Surrogate-model predictions

According to ML-estimated HSE06, F in place of one O atom next to a Ta_Al substitution in theta-Al2O3 (remark: shallow levels aren't counted) has a ε(+3/+2) referenced to the valence band edge of 3.42 eV.